formula	space group	method	elastic constant C44 [GPa]
Ca₂HfGeN	P4/mmm, no. 123	ML-DFT (r2SCAN)	62